ML-r2SCAN predicts that the (0001) surface of Zn2SnO3 (P63/mmc) has an ionization potential of 5.07 eV.
ML-r²SCAN+rVV10 predicts that the (0001) TiSi2N4 surface (P-3m1, No. 164) has an ionization potential of 6.31 eV.
ML-r2SCAN predicts that the (210) perovskite yttrium scandate surface has an ionization potential of 6.37 eV.
ML-r2SCAN predicts that the (11-20) surface of ZnAlNTe (R3m) has an ionization potential of 4.92 eV.